Within ML-r²SCAN+rVV10, a-SiMgON (35.2 at.% Si, 1.9 at.% Mg, 44 at.% O and 18.9 at.% N) (remark: a learned potential made the glass) is found to have a dens. of 2.6 g/cm3.

Within ML-r²SCAN, Co-P-B metallic glass (15 at.% P and 14 at.% B, balance Co) (remark: a learned potential made the glass) is found to have a dens. of 7.9 g/cm3.

Within ML-r²SCAN+rVV10, a-O-As-Se (28 at.% As and 5 at.% Se, balance O) (remark: a learned potential made the glass) is found to have a dens. of 4.2 g/cm3.

a-GaAlScON (20.7 at.% Ga, 12.1 at.% Al, 10.4 at.% Sc, 40.9 at.% O and 15.9 at.% N) was studied in ML-r²SCAN+rVV10 (remark: a learned potential made the glass), where its dens. equals 4.3 g/cm3.

amorphous indium gallium tin tungsten oxide (Ga/(In+Ga+Sn+W) = 0.11, Sn/(In+Ga+Sn+W) = 0.08, W/(In+Ga+Sn+W) = 0.08) was studied in ML-r²SCAN+rVV10 (remark: a learned potential made the glass), where its dens. equals 6.8 g/cm3.

amorphous silicon titanium boron phosphorus oxide (Ti/(Si+Ti+B+P) = 0.2, B/(Si+Ti+B+P) = 0.18, P/(Si+Ti+B+P) = 0.1) was studied in ML-r²SCAN+rVV10 (remark: a learned potential made the glass), where its dens. equals 2.4 g/cm3.

amorphous hafnium boron phosphorus oxide (B/(Hf+B+P) = 0.22, P/(Hf+B+P) = 0.03) was studied in ML-r²SCAN+rVV10 (remark: a learned potential made the glass), where its dens. equals 7.9 g/cm3.

Within ML-r²SCAN+rVV10, amorphous Hf59Mo24Pb17 oxide (remark: a learned potential made the glass) is found to have a dens. of 7.9 g/cm3.

a-Ti-Si-O (cation ratio Ti:Si = 60:40) was studied in ML-r²SCAN+rVV10 (remark: a learned potential made the glass), where its dens. equals 3.1 g/cm3.

Within ML-r²SCAN+rVV10, amorphous tellurium hafnium aluminum oxide (Hf/(Te+Hf+Al) = 0.44, Al/(Te+Hf+Al) = 0.11) (remark: a learned potential made the glass) is found to have a dens. of 6.7 g/cm3.

amorphous zinc boron tantalum oxide (B/(Zn+B+Ta) = 0.2, Ta/(Zn+B+Ta) = 0.16) was studied in ML-r²SCAN+rVV10 (remark: a learned potential made the glass), where its dens. equals 5.7 g/cm3.

Fe-B-C metallic glass (26 at.% B and 5 at.% C, balance Fe) was studied in ML-r²SCAN (remark: a learned potential made the glass), where its dens. equals 7.1 g/cm3.

Within ML-r²SCAN+rVV10, amorphous silicon boron magnesium aluminum oxide (B/(Si+B+Mg+Al) = 0.3, Mg/(Si+B+Mg+Al) = 0.21, Al/(Si+B+Mg+Al) = 0.12) (remark: a learned potential made the glass) is found to have a dens. of 2.4 g/cm3.

Within ML-r²SCAN+rVV10, amorphous La45Ta38Hf17 oxide (remark: a learned potential made the glass) is found to have a dens. of 7.5 g/cm3.

Within ML-r²SCAN+rVV10, amorphous hafnium aluminum barium zirconium oxide (Al/(Hf+Al+Ba+Zr) = 0.14, Ba/(Hf+Al+Ba+Zr) = 0.13, Zr/(Hf+Al+Ba+Zr) = 0.11) (remark: a learned potential made the glass) is found to have a dens. of 7.6 g/cm3.

a-Te-Ga-Se (18 at.% Ga and 7 at.% Se, balance Te) was studied in ML-r²SCAN+rVV10 (remark: a learned potential made the glass), where its dens. equals 5.5 g/cm3.